## Ga₂(SO₄)(TeO₃)(OH)₂ (P2₁/m)
ML-hybrid DFT (HSE06) results
predicted Eg: 5.97 eV

## oxygen in iridium at 850 K
ML-DFT (r2SCAN) results
GB segregation free energy: -1.34 eV

## AuF5 (Cmcm)
ML-r2SCAN+rVV10 results
electron effective mass: 1.52 m_e

## Ti6SiTeAs3 (R-3m)
ML-DFT (r2SCAN) results
plasma energy: 2.35 eV

## a-Sn–Mg–O–N (32.8 at.% Sn, 2.9 at.% Mg, 56 at.% O and 8.4 at.% N)
ML-r2SCAN with HSE06's shift results
remark: a learned potential made the glass; this method failed a lab check
predicted optical band gap (Tauc): 2.20 eV

## 2L-BiSe
ML-r2SCAN+rVV10 results
remark: this method failed a lab check
work of separation W_sep: 0.333 J/m2

## NbVW₆ (Cmmm)
ML-DFT (r2SCAN) results
compression modulus: 288 GPa

## crystalline Pd₃Ta on top of ZrO₂
ML-DFT (r2SCAN) results
remark: a learned potential made the glass
work of separation W_sep without relaxation: 2.75 J/m2

## PbTa₂Te₄ (Pnma)
ML-hybrid DFT (HSE06) results
predicted Eg: 0.00 eV

## Pd2AuF8 (C2/m), O on F's site
ML-r2SCAN with HSE06 band edges results
remark: further charges may be stable
trap level Et − Ev (1+/0): 0.28 eV

## KPtO (Amm2)
ML-DFT (r2SCAN) results
heat of formation: -0.90 eV/atom

## Bi₂P₄O₁₃ (C2/c), Mg_Bi
ML-hybrid DFT (HSE06) results
remark: further charges may be stable
trap level Et − Ev (0/1-): 0.68 eV

## bcc Rh, dilute Ag impurity
ML-DFT (r2SCAN) results
enthalpy of solution from the pure element: 1.11 eV

## Ca(111)/CdF₂(110)
ML-r2SCAN+rVV10 with HSE06 band edges results
Schottky barrier Φn: -0.12 eV

## LaThCo₄B₄ (P4/mmm)
ML-r2SCAN, quasi-harmonic to first order results
mean linear thermal expansion coefficient at 300 K from r2SCAN: 7.2 ppm/°C

## Li₃Ca₃LaMg₆In₂Ag (Amm2)
ML-DFT (r2SCAN) results
plasma energy: 3.14 eV